Estimated by a model fitted to DFT

monoclinic HfO2, single Y atom replacing Hf immediately neighbouring the I_O substitutional defect by ML-HSE06 (remark: shallow levels aren't counted) → thermodynamic charge transition level (+6/+4) from the valence band 0.44 eV